{"compound": "NaCl (100)/AlAsO₄ (101̄2) heterojunction, fit 2", "method": "ML-r2SCAN+rVV10 with HSE06 band edges", "valence offset (film less substrate) [eV]": 1.17}
{"compound": "Co₈Zn₃Ge₅", "space_group": "Pm3̄m, cubic", "method": "ML-r²SCAN", "bulk modulus [GPa]": 186}
{"compound": "amorphous Zr₃₃.₅Na₄.₆O₄₇N₁₄.₉", "method": "ML-r²SCAN", "remark": "a learned potential made the glass", "static dielectric constant": 24.9}
{"compound": "Ba6Sn2AsF", "space_group": "Fm-3m", "method": "ML-r2SCAN+rVV10", "bulk modulus [GPa]": 31.2}